{"formula": "amorphous Mg0.51Al0.25Zr0.24O1.36", "xc": "ML-r²SCAN with HSE06's shift", "remark": "a learned potential made the glass; this method failed a lab check", "estimated Tauc band gap [eV]": 5.39}
{"formula": "amorphous In29As14Se57", "xc": "ML-r²SCAN with HSE06's shift", "remark": "a learned potential made the glass; this method failed a lab check", "estimated Tauc band gap [eV]": 1.39}
{"formula": "amorphous Si57B19Ca13Zn11 oxide", "xc": "ML-r²SCAN with HSE06's shift", "remark": "a learned potential made the glass; this method failed a lab check", "estimated Tauc band gap [eV]": 5.98}
{"formula": "amorphous In67Se33", "xc": "ML-r²SCAN with HSE06's shift", "remark": "a learned potential made the glass; this method failed a lab check", "estimated Tauc band gap [eV]": 0.45}
{"formula": "amorphous Ti0.58Ta0.34Al0.08O2.13", "xc": "ML-r²SCAN with HSE06's shift", "remark": "a learned potential made the glass; this method failed a lab check", "estimated Tauc band gap [eV]": 4.19}
{"formula": "amorphous Ti0.72Nb0.2Bi0.08O2.06", "xc": "ML-r²SCAN with HSE06's shift", "remark": "a learned potential made the glass; this method failed a lab check", "estimated Tauc band gap [eV]": 3.92}
{"formula": "amorphous Si0.57Li0.26Sr0.17O1.44", "xc": "ML-r²SCAN with HSE06's shift", "remark": "a learned potential made the glass; this method failed a lab check", "estimated Tauc band gap [eV]": 6.36}
{"formula": "amorphous Te0.55Bi0.27Hf0.12Si0.06O1.86", "xc": "ML-r²SCAN with HSE06's shift", "remark": "a learned potential made the glass; this method failed a lab check", "estimated Tauc band gap [eV]": 3.67}